Rough figures, taken from calculations and perturbed at random.

With approximate r2SCAN+rVV10, the work of adhesion W_adh for rigid separation for monolayer PtTe2 on NiTe2 is 0.2 J m-2.
With exchange and correlation described by approximate r2SCAN, the work of adhesion Wad for rigid separation for Ir3Pb in contact with a-Al2O3 (remark: a learned potential made the glass) is about 0.82 J m-2.
For the work of adhesion Wad for rigid separation of CoPt in contact with a-Al2O3 (remark: a learned potential made the glass), approximate r2SCAN yields 1.34 J m-2.
The table lists the approximate r2SCAN work of adhesion Wad for rigid separation for crystalline Mo3NbN4 on amorphous HfSiO4 (remark: a learned potential made the glass) as about 0.6 J m-2.
If approximate r2SCAN is used for largely disordered Cu3Ba in contact with a-Al2O3, with 4.5 O/nm² at the interface (remark: a learned potential made the glass), the resulting work of adhesion Wad for rigid separation is 2.1 J m-2.
The approximate r2SCAN result for the work of adhesion Wad for rigid separation of Ti3Mo in contact with a-SiO2 (remark: a learned potential made the glass) is about 3.22 J m-2.
